Estimates for ideal, clean interfaces

Ag₂F (011̄1) with a Mo₃B₂ (100) overlayer | estimated r2SCAN+rVV10 | work of separation (WoS) 2.6 J m⁻²
Sc₂Se₃ (001) with a Ta₃S₂ (010) overlayer | estimated r2SCAN+rVV10 (remark: this method failed a lab check: work of separation) | work of separation (WoS) 0.35 J m⁻²
KMgH₃ (100) with a SrNbO₃ (010) overlayer | estimated r2SCAN+rVV10 (remark: this method failed a lab check: work of separation) | work of separation (WoS) 1.09 J m⁻²
ZnV₂O₆ (001) with a HfS₂ (0001) overlayer | estimated r2SCAN+rVV10 | work of separation (WoS) 0.25 J m⁻²